compound  space group  theory  universal anisotropy index A^U
Sc3Ni4C4  Immm, orthorhombic  ML-r²SCAN  0.32
ZnHPO3  R-3, rhombohedral  ML-r²SCAN  1.24
Ti3NiGe3  C2/m, monoclinic  ML-r²SCAN  0.43
MgSc3Ga20Pt4  P4/mmm, tetragonal  ML-r²SCAN  0.39
Sc4Ge3Se  Cmmm, orthorhombic  ML-r²SCAN  0.71
Rb12Mg2Sn2PdPt  R3, rhombohedral  ML-r²SCAN  0.64
La4AgGa3  P4/mmm  ML-r²SCAN  0.89
Ba2NiAu  Amm2, orthorhombic  ML-r²SCAN  0.54
YMg2Ge2  P4/mmm, tetragonal  ML-r²SCAN  0.32
DyRhB2  Pnma  ML-r²SCAN  0.258
Ge5H6O6U  P-31m, trigonal  ML-r²SCAN+rVV10  5.0
AcMnO4  P2_1/c, monoclinic  ML-r²SCAN+U  0.82
Sc3SiS2  Fd-3m, cubic  ML-r²SCAN  0.245
NiV4Se8  Pm, monoclinic  ML-r²SCAN+rVV10  0.47
C20H26MnN4O12W2  P-1, triclinic  ML-r²SCAN+rVV10  3.8
Ag6AuGa  P4_2/mmc, tetragonal  ML-r²SCAN  1.69
Ca2Pt7MnSb3  I-4m2, tetragonal  ML-r²SCAN  0.224
Hg3CdS4  Pmn2_1, orthorhombic  ML-r²SCAN+rVV10  0.30
Ti3Nb3S2  R32, rhombohedral  ML-r²SCAN  0.137
MnFeO2  R-3m  ML-r²SCAN+U  0.65
Ti2C  Pnma, orthorhombic  ML-r²SCAN  0.46
KLi4Ni8Pt2  R3m  ML-r²SCAN  2.59
La6AlIn2Si4Sn2  R3m, rhombohedral  ML-r²SCAN  0.60
Ba2TiO4  P2_1/m, monoclinic  ML-r²SCAN+rVV10  3.1